# Properties predicted by machine learning for real and hypothetical materials

crystal  method  remark  RI at 633 nm
amorphous Sr41Ca41B18 oxynitride with 13% N  ML-r2SCAN with HSE06's shift  a learned potential made the glass; this method failed a lab check  1.870
amorphous Te86Ti13Zr1 oxide  ML-r2SCAN with HSE06's shift  a learned potential made the glass; this method failed a lab check  2.207
82.3SiO2–10.9Al2O3–3.4La2O3–3.4TiO2 glass (mol%)  ML-r2SCAN with HSE06's shift  a learned potential made the glass; this method failed a lab check  1.542
amorphous Si78Co10Ta7Y5 oxide  ML-r2SCAN with HSE06's shift  a learned potential made the glass; this method failed a lab check  1.571
47.4ZrO2–15.6Ta2O5–25.4HfO2–11.6SiO2 glass (mol%)  ML-r2SCAN with HSE06's shift  a learned potential made the glass; this method failed a lab check  2.081
92B2O3–8Ta2O5 glass (mol%)  ML-r2SCAN with HSE06's shift  a learned potential made the glass; this method failed a lab check  1.546
Si0.52La0.4Al0.08O0.88N0.587 glass  ML-r2SCAN with HSE06's shift  a learned potential made the glass; this method failed a lab check  1.991
amorphous P75La16Co9 oxide  ML-r2SCAN with HSE06's shift  a learned potential made the glass; this method failed a lab check  1.627
50.9Ta2O5–30.9Bi2O3–18.2TiO2 glass (mol%)  ML-r2SCAN with HSE06's shift  a learned potential made the glass; this method failed a lab check  2.244
Zr0.69Ba0.23Hf0.08O1.077N0.462 glass  ML-r2SCAN with HSE06's shift  a learned potential made the glass; this method failed a lab check  2.279
amorphous Hf77Y20Si3 oxide  ML-r2SCAN with HSE06's shift  a learned potential made the glass; this method failed a lab check  2.055
80SiO2–14.7WO3–5.3Al2O3 glass (mol%)  ML-r2SCAN with HSE06's shift  a learned potential made the glass; this method failed a lab check  1.556
67.5HfO2–25.8Nb2O5–6.6Sc2O3 glass (mol%)  ML-r2SCAN with HSE06's shift  a learned potential made the glass; this method failed a lab check  2.144
N58Si26H16 glass (2.112 g/cc)  ML-r2SCAN with HSE06's shift  a learned potential made the glass; this method failed a lab check  1.812
P94H6 glass (2.258 g/cc)  ML-r2SCAN with HSE06's shift  a learned potential made the glass; this method failed a lab check  3.53
amorphous Ca75La15Ta10 oxide  ML-r2SCAN with HSE06's shift  a learned potential made the glass; this method failed a lab check  1.908